Task: estimate the ML-r2SCAN meta-GGA result for SeSbGe (P63/mmc).
Answer: C12 42 GPa

Q: What does ML-r2SCAN with HSE06's shift give for a-Zr0.6Ba0.2Nb0.2O1.9 (remark: a learned potential made the glass; this method failed a lab check)?
A: The n (λ = 633 nm) is 2.083.

Q: What does ML-r2SCAN meta-GGA give for AuGe2As (P4mm)?
A: The density is 8.19 g cm⁻³.

Task: estimate the ML-r2SCAN meta-GGA result for PuIr2 intermetallic (Fd-3m).
Answer: interband contribution to ε2 at 1 eV 61

Task: estimate the ML-r2SCAN meta-GGA result for Li56Mg9Ni7SbPd5 (Pmm2).
Answer: saturation magnetization 0.014 T

Task: estimate the ML-r2SCAN+rVV10 shifted to the HSE06 gap result for Sn(SO4)F2 (P4/n).
Answer: constringence 67

Task: estimate the ML-r2SCAN+SOC result for C14Cl12Br4 (C222).
Answer: valence-band spin splitting Δv 1.18 meV

Q: What does ML-r2SCAN meta-GGA give for LaPd2Sn2 intermetallic (P21/m)?
A: The unscreened free-electron (Drude) plasma energy is 4.54 eV.

Q: What does ML-r2SCAN meta-GGA give for Tl2Ca2O5 (thallium calcium oxide) (Cmc21)?
A: The band center of the strongest IR absorption is 295 cm⁻¹.

Task: estimate the ML-r2SCAN meta-GGA result for K2TlGeAs2Pt3Se18 (P312).
Answer: largest phonon DOS gap 22 cm⁻¹

Q: What does ML-r2SCAN meta-GGA give for GaPd2Os5 intermetallic (I4/mmm)?
A: The atomization energy per atom is 6.28 eV per atom.

Q: What does ML-r2SCAN meta-GGA give for LaFeZn2 (P21/m)?
A: The lowest volume plasmon energy Ep is 12.7 eV.

Q: What does ML-r2SCAN meta-GGA give for Ca2Rh4GaBi3 intermetallic (P-4m2)?
A: The C44 is 17.9 GPa.

Task: estimate the ML-r2SCAN meta-GGA result for In2Fe5Co3NiAu3 (I4/mmm).
Answer: interband contribution to ε2 at 0.5 eV 66

Q: What does ML-r2SCAN meta-GGA give for CaSn2Al2 (P4/nmm)?
A: The volume-normalised absorption cross-section of a small spherical particle in water over 700–1350 nm is 4.51 μm²/μm³.

Q: What does ML-r2SCAN+U give for a (01-12)-oriented aluminium trifluoride surface (R-3c)?
A: The isotropic surface stress f (tensile positive) is 0.29 N/m.